Estimated by a model fitted to DFT

ML-predicted r²SCAN+rVV10 gives the TaN(11$\bar{2}$0) [P$\bar{6}$m2]/MoSe$_{2}$(0001) interface (remark: this method failed a lab check: work of separation) a work of interfacial separation of 1.21 J m⁻².
ML-predicted r²SCAN+rVV10 predicts that the Na$_{4}$OI$_{2}$(001)/cubic C(111) interface has a work of interfacial separation of 0.38 J m⁻².
ML-predicted r²SCAN+rVV10 predicts that the GaSb(110)/AgAlTe$_{2}$(101) interface has a work of interfacial separation of 0.57 J m⁻².
ML-predicted r²SCAN+rVV10 gives the HoTl(111)/TiIr$_{3}$(111) interface a work of interfacial separation of 3.49 J m⁻².
ML-predicted r²SCAN+rVV10 gives the SrPd$_{2}$(110)/TaC(100) interface a work of interfacial separation of 2.21 J m⁻².
ML-predicted r²SCAN+rVV10 predicts that the YGa$_{2}$(10$\bar{1}$1)/VTc(111) interface has a work of interfacial separation of 3.41 J m⁻².
ML-predicted r²SCAN+rVV10 gives the TiO$_{2}$(100) [P4$_{2}$/mnm]/LaSF(001) interface a work of interfacial separation of 0.38 J m⁻².
ML-predicted r²SCAN+rVV10 gives the Ta$_{3}$Al$_{2}$C(110)/Cu$_{6}$Sn$_{5}$(100) interface a work of interfacial separation of 3.07 J m⁻².
ML-predicted r²SCAN+rVV10 predicts that R-3m PtCoO2(0001) on R-3m Ca2PI(0001) (remark: this method failed a lab check: work of separation) has a work of interfacial separation of 1.27 J m⁻².
ML-predicted r²SCAN+rVV10 predicts that Pm-3m YZn(100) on P-6m2 TaN(11-20) has a work of interfacial separation of 3.26 J m⁻².
ML-predicted r²SCAN+rVV10 gives the Nb(100)/SrN$_{2}$O$_{6}$(100) interface (remark: this method failed a lab check: work of separation) a work of interfacial separation of 4.72 J m⁻².
ML-predicted r²SCAN+rVV10 gives the Dy(10$\bar{1}$0)/Pt$_{5}$Se$_{4}$(001) interface a work of interfacial separation of 3.11 J m⁻².
ML-predicted r²SCAN+rVV10 predicts that a film of Nb(110) on VB(111) (remark: this method has passed no lab check, and failed one on pairs that react) has a work of separation (WoS) of 4.73 J m⁻².
ML-predicted r²SCAN+rVV10 predicts that the ScPd$_{3}$(100)/Ag$_{2}$BaGeS$_{4}$(100) interface (remark: this method failed a lab check: work of separation) has a work of interfacial separation of 1.75 J m⁻².
ML-predicted r²SCAN+rVV10 gives Im-3m V(100) on P63/mmc AuSn(10-10) a work of interfacial separation of 3.18 J m⁻².
ML-predicted r²SCAN+rVV10 gives I-4 ZnGa2Se4(100) on Fd-3m ZnAl2O4(100) a work of interfacial separation of 1.19 J m⁻².
ML-predicted r²SCAN+rVV10 predicts that P63/mcm Hf5Ge3(10-10) on P63/mmc Mg(10-10) has a work of interfacial separation of 2.44 J m⁻².
ML-predicted r²SCAN+rVV10 gives a film of Pd(111) on OsB$_{2}$(110) (remark: this method has passed no lab check, and failed one on pairs that react) a work of separation (WoS) of 3.91 J m⁻².
ML-predicted r²SCAN+rVV10 gives the Rh(111)/In$_{2}$Ge$_{2}$O$_{7}$(110) interface (remark: this method failed a lab check: work of separation) a work of interfacial separation of 1.6 J m⁻².
ML-predicted r²SCAN+rVV10 predicts that the Sc$_{3}$InN(100)/AuZn(110) interface has a work of interfacial separation of 2.9 J m⁻².
ML-predicted r²SCAN+rVV10 predicts that a film of Nb(110) on K2PtCl6(100) (remark: this method failed a lab check: work of separation) has a work of interfacial separation of 0.83 J m⁻².
ML-predicted r²SCAN+rVV10 predicts that Pm-3m FeRh(100) on P-6m2 TaN(10-11) has a work of interfacial separation of 4.08 J m⁻².
ML-predicted r²SCAN+rVV10 predicts that the Co$_{2}$MnSi(110)/LaCuOSe(100) interface (remark: this method failed a lab check: work of separation) has a work of interfacial separation of 1.52 J m⁻².
ML-predicted r²SCAN+rVV10 gives the TaN(11$\bar{2}$0) [P$\bar{6}$2m]/Ca(110) interface a work of interfacial separation of 2.06 J m⁻².
ML-predicted r²SCAN+rVV10 gives a film of Co(0001) on Li$_{2}$CO$_{3}$(001) (remark: this method failed a lab check: a work of adhesion's change between two substrates) a work of separation (WoS) of 0.42 J m⁻².
ML-predicted r²SCAN+rVV10 gives the Nb$_{3}$Si$_{2}$(110)/AlInAs$_{2}$(100) [zincblende (110)] interface (remark: this method failed a lab check: work of separation) a work of interfacial separation of 2.48 J m⁻².
ML-predicted r²SCAN+rVV10 predicts that the SrTl(100)/Ir$_{3}$Si$_{4}$(100) interface has a work of interfacial separation of 1.99 J m⁻².
ML-predicted r²SCAN+rVV10 predicts that the HoHg(100)/Ta$_{2}$B(001) interface has a work of interfacial separation of 3.5 J m⁻².
ML-predicted r²SCAN+rVV10 predicts that the TaN(11$\bar{2}$0) [P$\bar{6}$2m]/Ti$_{2}$C(100) interface has a work of interfacial separation of 3.16 J m⁻².
ML-predicted r²SCAN+rVV10 gives the Mo(111)/LaMg(110) interface a work of interfacial separation of 2.92 J m⁻².
ML-predicted r²SCAN+rVV10 gives Pmmn Cu3Al(100) on Cmcm NbB(010) a work of interfacial separation of 3.83 J m⁻².
ML-predicted r²SCAN+rVV10 gives the LaSe(100)/Fe$_{3}$Al(100) interface a work of interfacial separation of 1.84 J m⁻².